ML estimates for known or invented materials (not simulated directly)

When K2Sc2Bi2S (space group I4/mmm) is calculated with ML-r²SCAN+rVV10, the modulus of rigidity (G) is 19.0 GPa. We ran ML-r2SCAN on SrTaCN (211) (space group P4/nmm) and found that its specific surface energy is 1.27 J/m². When ScRe5Ga7 (space group P-31c) is calculated with ML-r2SCAN, the modulus of rigidity (G) is 81 GPa. We ran ML-r²SCAN+rVV10 on the (132) surface of CsHg2Pb4 (space group Cmmm) and found that its specific surface energy is 0.39 J/m². When MgBe2As2 (space group I4132) (temperature: 300 K) is calculated with ML-r2SCAN, the monoisotopic lattice thermal conductivity is 8.4 W/(m·K). We ran ML-r2SCAN on a single Cu ↔ Si site swap in V3Cu2Si2Pd2 (space group P-62m) (charge: 0) and found that its formation energy of a pair of neighbouring anti-site defects is 0.66 eV. We ran ML-r²SCAN+rVV10 on monolayer HfSe2 on Au(110) and found that its unrelaxed work of separation W_sep is 0.74 J/m². When the (010) surface of BaPtO3 (space group Cmmm) is calculated with ML-r²SCAN+rVV10, the specific surface energy is 0.72 J/m². When ScGa3/Ga2AsSb(001) is calculated with ML-r²SCAN with HSE06 band edges (remark: this method failed a lab check), the ΦBn is -0.06 eV. When Bi2(SO4)3 (space group C2/c) is calculated with ML-HSE06, the ε_inf is 3.12. We ran ML-r²SCAN on a learned potential's paths on vacancy-mediated molybdenum self-diffusion in Mo5Si3 (space group I4/mcm) (path: the easiest) and found that its Em is 1.98 eV. We ran ML-r²SCAN+rVV10 on the Mg2In2Te5 bilayer (remark: this method failed a lab check) and found that its separation energy per unit area is 0.244 J/m². We ran ML-r²SCAN+rVV10 on 1L-GaS contacted by TaN(100) and found that its unrelaxed work of separation W_sep is 2.09 J/m². We ran ML-r2SCAN on crystalline VN on amorphous ZrO2 with 4.5 O/nm² between them (remark: a learned potential made the glass) and found that its unrelaxed work of separation is 3.84 J/m². When S and Se on each other's sites in W2SeS3 (space group P3m1) (charge: 0) is calculated with ML-r²SCAN+rVV10, the formation energy of a pair of neighbouring anti-site defects is -0.17 eV. When amorphous germanium-antimony-tellurium-selenium (14 at.% Ge, 13 at.% Sb, 36 at.% Te and 37 at.% Se) is calculated with ML-r²SCAN+D3 (remark: a learned potential made the glass), the predicted band gap Eg excluding band-tail states is 1.23 eV. When a zirconium-on-nitrogen antisite in MgZrN2 (space group I-42d) is calculated with ML-HSE06 (remark: further charges may be stable), the acceptor level (0/1-) above Ev is 3.05 eV. We ran ML-r²SCAN+rVV10 on Nd3N2SeBr (space group Pnma) and found that its effective mass of holes is 1.34 m₀. When a-Si29Mg9.7O48.4N12.9 is calculated with ML-r2SCAN (remark: a learned potential made the glass), the predicted bandgap with tail states is 3.64 eV. We ran ML-r2SCAN on Li6Mn2OP2S (space group P-1) and found that its predicted bandgap is 1.18 eV. We ran ML-HSE06+SOC on the InAsP (37.5% P)/In0.0625Al0.3125Ga0.625P interface, coherently strained to (001)-oriented InP (remark: this method failed a lab check) and found that its Ev(InAs0.625P0.375) - Ev(In0.0625Al0.3125Ga0.625P) is 0.18 eV. When a zinc substitutional on cadmium in Cd4Al6MoO16 (space group I-43m) is calculated with ML-HSE06 (remark: further charges may be stable), the acceptor level (0/1-) above Ev is 4.85 eV. We ran ML-r2SCAN on Y2Au/GaN(10-10) and found that its energy per unit interface area is -0.89 J/m². We ran ML-r²SCAN+rVV10 on MgS(100) deposited on SnO2(110) (remark: this method failed a lab check) and found that its work of separation per unit area is 0.77 J/m².